Learned estimates of DFT results (not simulated directly).

La2GeO4Se (Pbcm), (010) surface, from the bulk band edges by ML-r²SCAN → ionization potential 5.12 eV
a-Al$_{0.9}$Lu$_{0.1}$O$_{1.5}$/GaN by ML-r2SCAN with hybrid band edges (remark: a learned potential made the glass; this method failed a lab check) → electron barrier height 2.45 eV
ThSiN$_2$ (R$\bar{3}$m, #166) by ML-GGA-PBEsol → bulk modulus B 166 GPa
C$_5$H$_6$N$_3$NaO$_7$(101) (P2$_1$/m, #11), from the bulk band edges by ML-HSE → ionization potential 7.35 eV
Al (P63/mmc), dilute Co solute by ML-r²SCAN → solution energy relative to the elemental solute -0.62 eV
ZrTe$_5$(021)/NaCl(100) by ML-r2SCAN+rVV10 with HSE06 band edges (remark: this method failed a lab check) → n-type Schottky barrier 3.71 eV
AgBiS$_2$O$_8$ (R$\bar{3}$, #148) by ML-r²SCAN → ε$_∞$ 3.41
CuNa$_2$P$_2$O$_7$(110) (C2/c, #15) by ML-r²SCAN → surface energy 0.45 J m⁻²
Ti$_5$ScN$_3$ (P4/nmm, #129) by ML-r2SCAN+rVV10 → modulus of elasticity in shear 117 GPa
Rb$_5$OFCl$_2$ (Immm, #71) by ML-r2SCAN+rVV10 → hole mass 1.62 m0
P63/mmc Ti2AlC(0001) on I4/mcm BaTe2(112) by ML-r2SCAN+rVV10 with HSE06 band edges (remark: this method failed a lab check) → n-type Schottky barrier 0.45 eV
BaSe$_3$ (barium triselenide) (P$\bar{4}$2$_1$m, #113), I atom occupying a Se lattice site (I$_{\mathrm{Se}}$) by ML-HSE (remark: further charges may be stable) → transition level ε(0/+) measured from the VBM 1.00 eV
Ru$_2$Cs$_3$Br$_9$ (P6$_3$/mmc, #194) by ML-HSE → estimated band-gap energy 1.62 eV
OsLa$_{16}$Mg$_{15}$N$_{32}$ (P$\bar{4}$m2, #115) by ML-GW (G0W0@r2SCAN) → estimated band-gap energy 0.97 eV
C$_5$H$_8$N$_2$O$_4$Y (Pmm2, #25) by ML-r2SCAN+rVV10 → estimated band-gap energy 4.17 eV
VAlSiBO$_6$ (P2$_1$/c, #14), neutral vanadium-site vacancy (v$_{\mathrm{V}}$), V-rich regime by ML-r²SCAN → ΔE$_f$ 1.36 eV